Estimates, from a fitted model

For each compound: ML-estimated bulk modulus [gigapascals]; ML-estimated highest phonon frequency [meV]; ML-estimated Debye temperature θ_D [K]; ML-estimated thermal conductivity [W/(m K)]
FeSi2HO6 is 76 240 560 5.8
SrFe1.92As2Ru0.08 is 65 33 261 2.46
YZr2O is 110 50 323 16.6
Zn2Mo3Br is 110 37 301 10.9
Ca2Tl2Te5 is 28 25 144 0.71
AlSn3Br3O5 is 34 110 232 1.54
Cd0.96Be0.04CO3 is 100 180 396 3.13
LaP3 is 63 54 314 2.52
Zr4Ir3 is 170 29 211 5.2
SmDy2CrO6 is 170 85 447 2.32
Pr2Pt2O7 is 190 81 412 4.98
InAg2Ni2 is 120 29 240 41.6
NaYTe2 is 31 21 206 1.98
monoclinic Fe(ClO3)2 (P2_1, no. 4) is 20 150 264 2.84
Dy2Ni2Ge is 100 29 270 16.3
BeCdS2 is 80 69 342 4.57